A fitted model's guesses (not simulated directly)

| crystal | symmetry | method | result |
|---|---|---|---|
| BaAl2HgGeO7 | R3m | ML-HSE06 hybrid DFT | optical anisotropy Δn 0.04 |
| Y8Fe5Ag | I-4 | ML-r2SCAN meta-GGA | Θ_D 208 K |